Estimates, from a fitted model

For each compound: ML-estimated melting temperature [kelvin]; ML-estimated thermal conductivity [W/(cm K)]; ML-estimated atomic volume [Å³]
Fe8Al9Ho26 1200 0.012 23.7
SnHg 430 0.40 25.2
Sn7Nb6Te27S 1100 0.009 29.5
LiPb2 670 0.37 25.0
Eu2H3Cl 1100 0.033 16.44
Ti0.98Al0.02 1800 0.19 17.55
Na4Rb4KSbP2 890 0.0066 32.1
CsB12 2300 0.45 9.63
CoEuO3 1900 0.059 10.76
In3Mg6As7 1300 0.022 23.9
IrCaSe3 1400 0.017 21.4
Zr2SrS2N2 (C2/m) 2000 0.037 18.06
LaAl13 (Fm-3c) 1100 0.41 18.57
IrS 1700 0.32 15.41
Ti0.9Mn2.1 1600 0.09 13.19
AsPTe5 570 0.009 31.6
AlNi2 1500 0.36 11.57
Ru2CaSi10 (P42/nnm) 1500 0.063 15.60
CsNa2EuAgSb2 1000 0.0078 33.9
Zr0.75Sb0.25Br3.1 660 0.0062 33.3
SiO5 420 0.050 14.48
Y2As3N7 1400 0.09 13.49
CdMg2F6 (Fm-3m) 1400 0.057 11.91
Na3P2I9 590 0.0046 37.8
PPt 1400 0.20 15.71
Ru13Mg57 1000 0.19 19.72
TiGe 1800 0.078 16.14
La2P 1900 0.077 28.3
Se2Na2O3 (R-3) 730 0.016 16.38
Pb0.6Sn0.4S0.92 1100 0.0054 25.4
Ba3Zr2H2O8 1700 0.018 14.55
BrO2 350 0.032 16.92